cubic LaPd3 (110)/hexagonal AlN (10-10) interface | ML-r2SCAN+rVV10 with HSE06 band edges (remark: this method failed a lab check) | electron injection barrier: 3.1 eV
CH3Cl3Se (space group P2_1/c, No. 14) | ML-r2SCAN+rVV10 (remark: without LO-TO splitting) | highest-frequency Γ mode without LO–TO splitting: 3114 cm-1
NbLaNaKO5 (space group P4/nmm, No. 129), magnesium-for-lanthanum substitution | ML-r2SCAN with HSE06 band edges (remark: further charges may be stable) | acceptor level (1-/0) above E_v: 1.5 eV
Mg2Si2AsP3 (space group C2, No. 5), germanium-for-magnesium substitution | an ML model of the study of a defect (r2SCAN+rVV10, against HSE06's band edges) (remark: further charges may be stable) | mid-gap defect formation energy in the most favourable chemical-potential limit: 1.1 eV
ordered Ca0.25Ba0.75S (space group Cmmm, No. 65) | ML-r2SCAN meta-GGA | formation energy: -2.4 eV/atom
NbTi3Li3S6 (space group P-1, No. 2) | ML-r2SCANh | estimated band-gap energy: 0.7 eV
Ga12AgHo4 (space group P3, No. 143) | ML-r2SCAN meta-GGA | plasma frequency ω_p: 3.5 eV
InxAl1−xAs (x = 0.75)/In0.25Al0.3125Ga0.4375Sb grown on GaSb(110) | ML-HSE06+SOC (remark: this method failed a lab check) | conduction band step from In0.75Al0.25As to In0.25Al0.3125Ga0.4375Sb: 1.0 eV